Machine-learning estimates for materials that may not exist (not calculations):

| Crystal | Symmetry | Theory | Remark | Highest Γ-point phonon frequency [cm⁻¹] |
|---|---|---|---|---|
| Ru2FeGeO6 | No. 146 | ML-r2SCAN+U | without LO-TO splitting | 671 |
| Cs3SbSeS3 | R3c | ML-r2SCAN+rVV10 | without LO-TO splitting | 364 |
| CoHfS3 | No. 148 | ML-r2SCAN+rVV10 | without LO-TO splitting | 355 |
| SrNiAs2O7 | Cm | ML-r2SCAN+U | without LO-TO splitting | 917 |
| Sr2Zr3O8 | No. 12 | ML-r2SCAN | without LO-TO splitting | 651 |
| K4Rb12CaMg7H32 | No. 12 | ML-r2SCAN | without LO-TO splitting | 1381 |
| olivine-type NaYbGeO4 | - | ML-r2SCAN | without LO-TO splitting | 814 |
| SiHg2GeAs3P | I-42m | ML-r2SCAN+rVV10 | without LO-TO splitting | 438 |
| La10Mg3Zn3O21 | C2/m | ML-PBEsol+U | without LO-TO splitting | 654 |
| PmSbO4 | No. 14 | ML-r2SCAN | without LO-TO splitting | 769 |
| Ra2CaO3 | No. 164 | ML-r2SCAN | without LO-TO splitting | 418 |
| Ti4AlVB9 | No. 164 | ML-r2SCAN | without LO-TO splitting | 854 |
| TbCOB | No. 8 | ML-r2SCAN | without LO-TO splitting | 1339 |
| In(NO2)(NO3)4 | No. 14 | ML-r2SCANh | without LO-TO splitting | 1716 |
| Rb3NaMnBr6 | No. 167 | ML-r2SCAN+U+rVV10 | without LO-TO splitting | 192 |
| Ba3Sn2As4 | No. 15 | ML-r2SCAN+rVV10 | without LO-TO splitting | 229 |
| Ba7Ir(ScO3)6 | No. 148 | ML-r2SCAN | without LO-TO splitting | 709 |
| NiSiSe3 | C2/m | ML-r2SCAN+rVV10 | without LO-TO splitting | 480 |
| Ag8OF6 | No. 148 | ML-r2SCAN | without LO-TO splitting | 415 |
| Cs3ZnInSn3 | No. 11 | ML-r2SCAN | without LO-TO splitting | 238 |
| Sr3Pb2O7 | No. 36 | ML-r2SCANh | without LO-TO splitting | 621 |
| Cs3AsTe3 | No. 160 | ML-r2SCAN+rVV10 | without LO-TO splitting | 191 |
| Mn2CrO3F | No. 129 | ML-r2SCAN+U | without LO-TO splitting | 635 |
| Nd3Ga3C2O5 | No. 194 | ML-r2SCAN | without LO-TO splitting | 865 |